Calculated results with some random noise added

approximate HSE06 gives a complex of Ge replacing a C atom and a P atom occupying a C site in cubic diamond (C) a +1/0 charge-state transition energy above the VBM of 4.43 eV.

approximate HSE06 gives one La atom in place of a host Zr atom in the first coordination shell of one Sc atom in place of a host Zr atom in monoclinic ZrO2 (remark: the host may rearrange around La_Zr–Sc_Zr(0)) a E(0/-2) − E_VBM of 1.73 eV.

approximate HSE06 gives the Mg_In-F_i complex in bixbyite In2O3 (remark: Mg_In–F_i(0) can rearrange into a lower defect; Mg_In–F_i can rearrange into a lower defect; F_i can rearrange into a lower defect) an association energy for Mg_In(0) + F_i(0) → Mg_In–F_i(0) of 0.51 eV.

approximate HSE06 gives substitutional Mg on the B site with Mg substituting for B as its nearest neighbour in BN [F-43m] a complex binding energy, Mg_B(-1) + Mg_B(0) → Mg_B–Mg_B(-1) of 0.44 eV.

approximate HSE06 gives the Ta-on-Hf substitution with the Sc_Hf substitutional defect as its nearest neighbour in HfZrO4 [Pc] (an ordered alloy) a 0/-1 thermodynamic level (from VBM) of 4.46 eV.

approximate HSE06 gives Mg substituting for Si as a nearest neighbour of substitutional N on the O site in α-quartz SiO2 [P3221] (remark: Mg_Si–N_O can rearrange into a lower defect) a transition level above valence band (-1/-2) of 4.55 eV.

approximate r2SCAN gives Ni migration by the interstitial mechanism in TiO2 [P42/mnm] (rutile, charge +2, unpaired electrons: 2) (remark: By the program's test, r2SCAN's top is a crossing of two electronic states, and not a smooth saddle) a diffusion barrier (along [0 0 1]) of 0.68 eV.

approximate HSE06 predicts that a Cl_S substitution paired with a H_i interstitial in bulk 2H-WS2 has a thermodynamic charge transition level (+2/0) from the valence band of 0.27 eV.

approximate HSE06 predicts that Ga occupying one Si site next to a single Ga atom replacing Si in diamond cubic Si [Fd-3m] has a 0/-1 transition level relative to the CBM (downward) of 0.31 eV.

approximate HSE06 predicts that the Be_Si-Ti_Si complex in 4H-SiC has a binding energy (positive if they attract) (between neutral defects) of 0.35 eV.

approximate HSE06 gives the O_As-Zn_Ga pair in ZB GaAs a binding energy, neutral complex from neutral partners of 1.86 eV.

approximate HSE06 predicts that Ba on Hf's site next to Ti on Hf's site in monoclinic HfO2 [P21/c] (remark: the host may rearrange around Ba_Hf–Ti_Hf(0)) has a 0/-2 charge-state transition energy above the VBM of 1.84 eV.

approximate HSE06 predicts that the nearest-neighbour configuration of Mg substituting for Ga and F occupying one N site in wurtzite GaN [P63mc] has an energy lowering upon pairing, F_N(0) + Mg_Ga(-1) → F_N–Mg_Ga(-1) of 1.08 eV.

approximate HSE06 gives a complex of magnesium substituting for aluminum and nitrogen substituting for oxygen in θ-Al2O3 a transition level above valence band (+2/+1) of 0.33 eV.

approximate r2SCAN gives S migration by the interstitial mechanism in InGaAs2 [P-4m2] (ordered zinc-blende, charge 0) a migration barrier (within the (0 0 1) plane) of 0.48 eV.

approximate HSE06 gives an empty O lattice site and an empty O lattice site side by side in orthorhombic Si2N2O a defect-pair binding energy for v_O(0) + v_O(+2) → v_O–v_O(+2) of 0.38 eV.

approximate r2SCAN gives Sb migration by the interstitial mechanism in MgO [Fm-3m] (rock-salt, charge -1) a hopping barrier for long-range diffusion (in all three dimensions) of 0.89 eV.

approximate HSE06 predicts that germanium in place of one yttrium atom beside fluorine in place of one oxygen atom in bixbyite Y2O3 has a binding energy of the 0 complex of 1.11 eV.

approximate HSE06 gives Si(i)^+2 in ZnTe (zinc-blende) a migration barrier (in all three dimensions) of 1.38 eV.

approximate HSE06 predicts that nitrogen in place of one oxygen atom beside lithium replacing a gallium atom in beta-Ga2O3 [C2/m] has an equilibrium binding energy at the conduction band's bottom of -1.81 eV.

approximate HSE06 gives a magnesium atom occupying a silicon site paired with phosphorus on the silicon site in β-Si3N4 a binding energy (positive if they attract) (Mg_Si(0) + P_Si(+1) → Mg_Si–P_Si(+1)) of 0.6 eV.

approximate r2SCAN predicts that interstitial N, q = +1 in InP (zinc-blende, unpaired electrons: 2) (remark: If the spin changes on the way, to 0 unpaired electrons, the barrier in r2SCAN could be as low as 1.08 eV; If the spin changes on the way, to 0 unpaired electrons, the barrier in HSE06 could be as low as 1.18 eV) has a diffusion barrier (in all three dimensions) of 1.53 eV.

approximate HSE06 gives In in place of one Cd atom beside a Ga_Cd substitution in sphalerite-type CdTe a binding energy (positive if they attract) (Ga_Cd(+1) + In_Cd(+1) → Ga_Cd–In_Cd(+2)) of -0.6 eV.

approximate r2SCAN predicts that the -2 state of C interstitial in LaAlO3 (rhombohedral) has a migration barrier (in all three dimensions) of 2.26 eV.